ML-r2SCAN+rVV10 predicts that a-Si19.3Zr14O66.7 (remark: a learned potential made the glass) has a density ρ of 3.47 g/cm^3. ML-r2SCAN+rVV10 predicts that NiAlF7 (P6_3, No. 173) has a m_h* of 11.9 m_0. ML-r2SCAN+rVV10 gives Cs2Tc2CCl13 (Fm-3m) an electron effective mass of 10.0 m_0. ML-r2SCAN+rVV10 predicts that amorphous Si56Al25Ca19 oxide (remark: a learned potential made the glass) has an energy of formation of -3.13 eV/atom. ML-r2SCAN gives Ti7Rh6B8 (P6/m, No. 175) a K_0 of 245 GPa. ML-r2SCAN gives La4Mg2Ni16Au (R-3m) a formation energy of -0.24 eV/atom. ML-r2SCAN+rVV10 with HSE06 band edges predicts that the ruthenium monosilicide (100)/strontium fluoride (110) interface, coincidence cell 2 has a valence band offset ΔE_v (positive if lower in SrF2) of 5.33 eV. ML-r2SCAN+rVV10 predicts that molybdenum (110) on top of YLF (112) (scheelite structure) (remark: this method failed a lab check) has an ideal work of separation of 0.69 J m-2.